Values estimated by a neural network for real and hypothetical materials (not calculations)

We ran ML-r²SCAN+U and HSE06 on SiCr$_2$HfO$_6$ [R3] and found that its static dielectric constant κ is 14.0.
We ran ML-DFT (r2SCAN) on ordered CuIn$_{0.5}$Ga$_{0.5}$S$_2$ [I$\bar{4}$2m] and found that its static dielectric constant κ is 10.8.
When Cs$_3$RhO$_4$ [Fmm2] is calculated with ML-r²SCAN+U and HSE06, the static dielectric constant κ is 9.6.
When K2LaCeO4 [P2/m] is calculated with ML-r²SCAN, with HSE06's ε∞, the static dielectric constant κ is 16.9.
When Sr2YCoO5 [P-1] is calculated with ML-r²SCAN+U, with HSE06's ε∞, the static dielectric constant κ is 17.2.
When RbSc3F10 [Pmma] is calculated with ML-DFT (r2SCAN), the static dielectric constant κ is 9.3.
When ordered Mg$_{1.5}$Zn$_{1.5}$As$_2$ [Cm] is calculated with ML-r²SCAN and r²SCAN+rVV10, the static dielectric constant κ is 23.8.
We ran ML-DFT (r2SCAN) on Ca$_4$Ga$_6$O$_{12}$S [I$\bar{4}$3m] and found that its static dielectric constant κ is 7.6.